ML estimates for materials that may not exist (not simulated directly)

## La0.5Y0.5Al0.5Sc0.5O3–SrxPb1−xTiO3 (x = 0.5) heterointerface on NaNbO3(001)
an ML model of a dielectric-dependent hybrid+SOC results
remark: this method failed a lab check
valence band offset ΔEv (positive if lower in Sr0.5Pb0.5TiO3): -1.3 eV

## PbHfO3/Ca0.5Pb0.5Sn0.5Ti0.5O3 on LaAl0.5Sc0.5O3(001)
an ML model of a dielectric-dependent hybrid+SOC results
remark: this method failed a lab check
valence band offset ΔEv (positive if lower in Ca0.5Pb0.5Sn0.5Ti0.5O3): -0.2 eV

## LaScxLu1−xO3 (x = 0.25)–YxBi1−xScO3 (x = 0.5) heterointerface on BaHf0.25Ti0.75O3(001)
an ML model of a dielectric-dependent hybrid+SOC results
remark: this method failed a lab check
valence band offset ΔEv (positive if lower in Y0.5Bi0.5ScO3): -0.5 eV

## PbHfO3/PbTiO3 on SrTiO3(001)
an ML model of a dielectric-dependent hybrid+SOC results
remark: this method failed a lab check
valence band offset ΔEv (positive if lower in PbTiO3): -0.2 eV

## β-Al0.25In0.5Ga1.25O3–β-(AlxGa1−x)2O3 (x = 0.375) heterointerface on β-Ga2O3(−201)
an ML model of a dielectric-dependent hybrid+SOC results
remark: this method failed a lab check
valence band offset ΔEv (positive if lower in β-Al0.75Ga1.25O3): 0.5 eV

## AgTaO3–AgNbO3 heterointerface on SrTiO3(001)
an ML model of a dielectric-dependent hybrid+SOC results
remark: this method failed a lab check
valence band offset ΔEv (positive if lower in AgNbO3): -0.3 eV

## KTaO3–KSbO3 heterointerface on KTaO3(001)
an ML model of a dielectric-dependent hybrid+SOC results
remark: this method failed a lab check
valence band offset ΔEv (positive if lower in KSbO3): 0.0 eV

## PbSnO3–LaLuO3 heterointerface on PrScO3(001)
an ML model of a dielectric-dependent hybrid+SOC results
remark: this method failed a lab check
valence band offset ΔEv (positive if lower in LaLuO3): 0.1 eV

## β-Al0.5In0.25Ga1.25O3–β-(AlxGa1−x)2O3 (x = 0.375) heterointerface on β-In0.25Ga1.75O3(010)
an ML model of a dielectric-dependent hybrid+SOC results
remark: this method failed a lab check
valence band offset ΔEv (positive if lower in β-Al0.75Ga1.25O3): 0.1 eV

## β-(AlxGa1−x)2O3 (x = 0.25)–β-Al1.25In0.5Ga0.25O3 heterointerface on β-Ga2O3(001)
an ML model of a dielectric-dependent hybrid+SOC results
remark: this method failed a lab check
valence band offset ΔEv (positive if lower in β-Al1.25In0.5Ga0.25O3): 0.1 eV

## LaAlxIn1−xO3 (x = 0.25)–BaTiO3 heterointerface on PbZr0.5Ge0.5O3(001)
an ML model of a dielectric-dependent hybrid+SOC results
remark: this method failed a lab check
valence band offset ΔEv (positive if lower in BaTiO3): -0.1 eV

## KTa0.5Sb0.5O3/Sr0.5Pb0.5TiO3 on KTaO3(001)
an ML model of a dielectric-dependent hybrid+SOC results
remark: this method failed a lab check
valence band offset ΔEv (positive if lower in Sr0.5Pb0.5TiO3): -1.4 eV

## BaZrxTi1−xO3 (x = 0.5)–KTaO3 heterointerface on PrScO3(001)
an ML model of a dielectric-dependent hybrid+SOC results
remark: this method failed a lab check
valence band offset ΔEv (positive if lower in KTaO3): 0.0 eV

## PbTiO3–LaAlxY1−xO3 (x = 0.5) heterointerface on PrScO3(001)
an ML model of a dielectric-dependent hybrid+SOC results
remark: this method failed a lab check
valence band offset ΔEv (positive if lower in LaAl0.5Y0.5O3): 1.2 eV

## Ca0.5Pb0.5SnO3/CaSnO3 on GdScO3(001)
an ML model of a dielectric-dependent hybrid+SOC results
remark: this method failed a lab check
valence band offset ΔEv (positive if lower in CaSnO3): 1.5 eV

## YGaxLu1−xO3 (x = 0.25)–BiScO3 heterointerface on LSAT(001)
an ML model of a dielectric-dependent hybrid+SOC results
remark: this method failed a lab check
valence band offset ΔEv (positive if lower in BiScO3): -0.5 eV